glassy La₂O₃-MgO-Y₂O₃ (molar ratio 32.4:62.1:5.5) was studied in ML-r2SCAN with HSE06's shift (remark: a learned potential made the glass; this method failed a lab check), where its predicted Eg (Tauc) equals 5.00 eV.
glassy Bi₂O₃-B₂O₃-ZrO₂ (molar ratio 56.4:25.5:18.2) was studied in ML-r2SCAN+rVV10 (remark: a learned potential made the glass), where its mass per unit volume equals 7.19 g/cm^3.
Within ML-r2SCAN, Ag₈Se [I4/mmm, #139] is found to have a B0 of 94 GPa.
Within ML-r2SCAN with HSE06 band edges, Si(111) with an YRh₅ overlayer, with segregated As (remark: this method failed a lab check) is found to have an electron Schottky barrier of 0.50 eV.